A fitted model's guesses (not simulated directly):

amorphous Na0.12Te0.88 / ML-r²SCAN+rVV10 (remark: a learned potential made the glass) / gravimetric density: 5.6 g/cm³
Mg(OH)2 (magnesium dihydroxide) in P-3m1, No. 164 / ML-r²SCAN, quasi-harmonic to first order / r²SCAN orientation-averaged coefficient of linear thermal expansion at 300 K: 19 ppm/K
monoclinic strontium metaniobate (010) on a hexagonal tungsten diselenide (0001) substrate, lattice match 2 / ML-r²SCAN+rVV10 (remark: this method failed a lab check) / work of separation: 0.4 J/m2
monolayer SnSe on TiC(100) / ML-r²SCAN+rVV10 / ideal work of separation (unrelaxed): 0.7 J/m2
CsLiNpI6 in P-31c / ML-r²SCAN+rVV10 / estimated energy band gap: 1.4 eV
AlV4Se8 in F-43m / ML-r²SCAN / G: 40 GPa
Os6AsSeS6 in Pm / ML-r²SCAN / G: 99 GPa
Cu10Te4S13 in Cm, No. 8, Mg_{Cu} / ML-HSE06 (remark: further charges may be stable) / (0/+) defect level above the top of the valence band: 1.2 eV
AlxGa1−xAs (x = 0.9375)/In0.1875Al0.75Ga0.0625As heterojunction on InP(001) / ML-HSE06 + SOC (remark: this method failed a lab check) / conduction band lineup (In0.1875Al0.75Ga0.0625As measured from Al0.9375Ga0.0625As): 0.1 eV
LuTeBr in Pbca / ML-r²SCAN / electron effective mass m*: 0.9 m0
rhombohedral manganese titanate (0001) on a rhombohedral RbTmO2(10-14) substrate / ML-r²SCAN+rVV10 (remark: this method failed a lab check) / work of separation: 1.4 J/m2
Sn(100) on CaF2(110) (fluorite structure) / ML-r²SCAN+rVV10 (remark: this method failed a lab check) / work of separation: 0.3 J/m2